Rough figures, taken from calculations and perturbed at random

Formula, Symmetry, Case, Functional, Remark, Result
GeO2, -, "W interstitial with charge +6, rutile", approximate r2SCAN, "r2SCAN's barrier changed by -0.87 eV from the smaller supercell to the larger, so it may not be converged in the cell's size; In r2SCAN a form with the displaced host atom further from the guest, or the host further rearranged, lies up to 0.9 eV below the lowest compact form", migration barrier (along [0 0 1]) 1.67 eV
SiC, F-43m, "Cl in interstitial configuration in charge state +1, 3C", approximate HSE06, -, diffusion barrier (in all three dimensions) 1.4 eV
α-Al2O3, -, +4 state of Si interstitial, approximate r2SCAN, "r2SCAN's barrier changed by +0.51 eV from the smaller supercell to the larger, so it may not be converged in the cell's size", rate-limiting migration barrier (in all three dimensions) 3.47 eV
BN, F-43m, "0 state of S_i, zinc-blende", approximate HSE06, -, migration barrier (in all three dimensions) 4.61 eV
SnO, P4/nmm, "S_O-V_O pair carrying total charge +2, tetragonal", approximate r2SCAN, -, diffusion barrier (within the (0 0 1) plane) 1.15 eV
CdTe, -, "P interstitial in the -1 charge state, zinc-blende", approximate r2SCAN, "In r2SCAN, at the highest saddle, a mostly filled level lies 0.28 eV above the host's conduction edge, so with that method's gap the defect may not hold this charge there", migration barrier (in all three dimensions) 0.61 eV
Ru, P63/mmc, "Cr(Ru) diffusing via V(Ru), hcp", approximate r2SCAN, -, diffusion barrier (in all three dimensions) 2.29 eV
Si, -, "-1 state of substitutional O on the Si sublattice diffusing with a Si vacancy, diamond-cubic, unpaired electrons: 1", approximate HSE06, "The program warned of excitonic_instability at the lowest form or on the highest hop, so an electronic state may not be the lowest; In HSE06 the form with 3 unpaired electrons is 0.09 eV lower, and its own barrier is 2.28 eV", long-range migration barrier (in all three dimensions) 1.74 eV
monoclinic HfO2, -, "mobile interstitial Mo, q = +2, unpaired electrons: 2", approximate r2SCAN, -, rate-limiting migration barrier (along [1 0 1]) 2.54 eV
YF3, -, "diffusing Cu interstitials with charge +1, orthorhombic", approximate r2SCAN, -, activation energy for migration (along [0 1 0]) 1.01 eV
Al, Fm-3m, "Cr substituting Al and migrating via a Al vacancy, fcc", approximate r2SCAN, "The lowest form has the vacancy as far from the guest as the definition allows, so they may repel, and be kept together only by the definition", migration barrier (in all three dimensions) 1.09 eV
MgO, -, "+1 state of Br_i, rock-salt", approximate r2SCAN, "The lowest form's or the saddle's largest moves, in the smaller cell and then in HSE06, add up to over 0.8 Å, so HSE06's value is less sure", migration barrier (in all three dimensions) 2.19 eV
WSe2, -, "B(i) in charge state -1, bulk 2H", approximate HSE06, -, activation energy for migration (within the (0 0 1) plane) 1.51 eV